However they are worded, all statements below give machine-learned estimates of the named method's results, not calculations or measurements. Some random noise has been added.

With the ML-estimated r2SCAN functional, the interface segregation energy (lowest-energy interface site minus semiconductor bulk site) for the Pd2Ge/SiGe(001) interface with N on a host lattice site (remark: an idealized interface) works out to -1.75 eV.
At the ML-estimated r2SCAN level, the interface segregation energy for an interstitial Co atom at the interface between K and Si(001) (remark: an idealized interface) is -0.7 eV.
For fluorite CaF2 with the O interstitial sitting right next to a single C atom replacing F, the defect binding energy (pair and separate parts all uncharged, positive means bound) expected from ML-estimated HSE06 is 6.7 eV.
Applied to La on the Ge sublattice with an extra Fe atom between lattice sites as its nearest neighbour in germanium, ML-estimated HSE06 gives the neutral binding energy (referenced to the two isolated neutral defects, positive if pairing is favoured) as about 2.1 eV.
The ML-estimated HSE06 functional places the neutral-state binding energy for interstitial Pd directly beside a vacancy on the Zn sublattice in zinc-blende ZnS at 4.4 eV.
ML-estimated r2SCAN best-site segregation energy for one Ta atom in an interstitial position at the buried interface of RhGe (MnP type)-covered Si(001) (remark: an idealized interface): -2.62 eV.
With exchange and correlation described by ML-estimated HSE06, the binding energy (cost of moving the two defects far apart, all species neutral) for a single Ni atom replacing Zn in the first coordination shell of O at an interstitial site in ZnS is 2.4 eV.
The segregation energy (best interface site versus semiconductor bulk, negative values favour pile-up) obtained with ML-estimated r2SCAN for substitutional N on the Ge site at the buried interface of Er3Si5-covered Ge(110) (remark: an idealized interface) is -2.49 eV.
In this work, the segregation energy per atom (most stable interface position minus a position inside the semiconductor) for one Ru atom in an interstitial position at the buried interface of Ru (hcp)-covered Ge(001) (remark: an idealized interface) at the ML-estimated r2SCAN level is -2.96 eV.
Result for TiN(001) deposited over an amount of O equivalent to 1/2 ML on baddeleyite-type ZrO2(-111) (remark: not checked against measurements), ML-estimated r2SCAN level, relaxed work of adhesion: 0.16 J/m2.
We consider a layer of La(111) on a substrate of rock salt-type HfC(001) with 1.4e15 Ti atoms per square centimetre sandwiched between them (remark: this method has passed no lab check, and failed one on pairs that react), for which the ML-estimated r2SCAN+rVV10 film-substrate work of separation (including relaxation, with the impurity remaining on the surface where it is more stable) is 2.68 J/m2.
In this work, the work of separation after relaxation for a film of Sn(100) on TaSi2(10-11) (C40 structure) with 13.5 atoms of B per square nanometre at the interface (remark: this method has passed no lab check, and failed one on pairs that react) at the ML-estimated r2SCAN+rVV10 level is 0.7 J/m².
Modelling an extra O atom between lattice sites at an interface site in the Er3Si5 (AlB2 type with ordered vacancies)/Si(110) stack (remark: an idealized interface) with ML-estimated r2SCAN, one finds that the interface segregation energy is about -1.4 eV.
The ML-estimated HSE06 number for the neutral complex binding energy of substitutional Cd on the Ge site in the first coordination shell of Cr at a site normally held by Ge in Ge is 0.3 eV.
As for the Sn(100)/C49-type TiSi2(010) junction incorporating 2.7 atoms of B per square nanometre (remark: this method has passed no lab check, and failed one on pairs that react), the interfacial work of separation (both surfaces relaxed, impurity retained by the one that binds it more strongly) with ML-estimated r2SCAN+rVV10 comes out at 1.46 J/m².
